Neural-network predictions for known or invented materials (not calculations)

Ta6Fe4Ni13Ru5 (Amm2), neutral Fe vacancy, Fe-rich | ML-r2SCAN | E_form 1.5 eV
aluminum trifluoride (R-3c), at 300 K | ML-r2SCAN | lattice thermal conductivity κ_l in the absence of isotopic disorder 21 W m-1 K-1
Lu₂S₂Se (R-3m), Se vacancy | ML-HSE06 (remark: further charges may be stable) | (+1/0) thermodynamic transition level above the valence band edge 2.1 eV
K₂Mg₂Ti₂O₇(10-10) surface (P-31m), from the bulk band edges | ML-HSE06 | ionisation energy 5.3 eV
NaTbO₂ (P6₃/mmc) | ML-HSE06 (remark: 4f levels left out) | estimated E_g 5.6 eV
amorphous Ti86Ba14 oxide | ML-r2SCAN+rVV10 (remark: a learned potential made the glass) | mass per unit volume 4.2 g/cm^3
C₄H₁₀N₁₂O₂ (Cc), neutral C vacancy, C-rich | ML-r2SCAN | E_form 0.5 eV
LaCuO₂(01-12) (R-3m) on InN(10-10) (P6₃mc) | ML-r2SCAN+rVV10 (remark: this method failed a lab check) | ideal work of separation 1.2 J m⁻²
Mn6Ga15SiIrPt (R3m) | ML-PBEsol | room-temperature resistivity 106 micro-ohm cm
La₃Mg₃Ni₂Bi₂As₃ (P-1) | ML-r2SCAN (remark: without LO-TO splitting) | highest-frequency Γ mode without LO–TO splitting 275 1/cm
Ta₆Ru₃PtN₂ (R32), neutral N vacancy, N-rich | ML-r2SCAN | E_form 3.2 eV
Rh₂Si in contact with ZnO(0001) | ML-r2SCAN | interfacial energy per unit area (γ_int) 1.0 J m⁻²